RbInSe2 (rubidium indium diselenide) in #140 was studied in ML-r²SCAN, where its estimated Eg^SOC equals 2.19 eV.

Within ML-r²SCAN, Ru4PtAg5 in #123 is found to have an absorptive part of the interband relative permittivity at 1.5 eV of 37.2.

Bi3Sb2AsSe6 in #40 was studied in ML-r2SCAN+rVV10 shifted to the HSE06 gap, where its direct absorption onset at α = 1 μm⁻¹ equals 0.96 eV.

Within ML-r²SCAN, CrGa2Pd28Au in #123 is found to have an absorptive part of the interband relative permittivity at 1.5 eV of 27.3.

TaAuAl2 in #139 was studied in ML-r²SCAN, where its reflectance at 450 nm equals 50.3 %.

Lu6GeSb in Pm-3 was studied in ML-r²SCAN, where its reflectance at 550 nm equals 50.3 %.

Within ML-r2SCAN+SOC, Rb3GeF7 in #127 is found to have a spin-orbit-induced spin splitting in the conduction band of 0.0 meV.

Within ML-r2SCAN+rVV10, Sn24H32Lu2O22 in #15 is found to have a m*_DOS (electrons) of 2.61 m₀.

Sn2H2TeS in #164 was studied in ML-r2SCAN shifted to the HSE06 gap, where its direct-transition absorption coefficient α(589 nm) equals 18.3 per μm.

Within ML-HSE06, Mg2MoS4 in #14 is found to have an estimated Eg^SOC of 1.01 eV.

Within ML-r²SCAN, CrSc4Ag in #47 is found to have a N(EF) of 0.76 per eV per atom.

Within ML-r2SCAN+U shifted to the HSE06 gap, Mg3Ni3PtO8 in #166 is found to have an optical anisotropy Δn (589 nm) of 0.057.